Values estimated by a neural network for known or invented materials (not simulated directly)

At the ML-r2SCAN level, amorphous Al0.63Si0.28Hf0.09Ox (remark: a learned potential made the glass) shows a zero-frequency dielectric constant of 7.8.